Estimates, from a fitted model

For each compound: ML-estimated room-temperature resistivity [μΩ-cm]; ML-estimated volume per atom [Å³/atom]; ML-estimated bulk modulus [gigapascals]; ML-estimated hardness H [HV]; ML-estimated formation enthalpy [eV atom⁻¹]
Eu8Al33.35Si10Ge2.65: 123, 20.0, 69, 515, -0.36
Tm(MnGe)2: 122, 17.07, 97, 430, -0.52
orthorhombic CoZr3Si (Cmcm): 94, 18.28, 130, 1100, -0.64
LiGe2: 64, 18.57, 52, 380, -0.19
Bi2FeDy6: 179, 27.3, 60, 280, -0.56
Sr3Cr4Si13: 153, 16.56, 98, 900, -0.31
CaP12Pd4: 284, 16.98, 116, 900, -0.48
Hg2SbAu: 55, 23.5, 57, 100, -0.02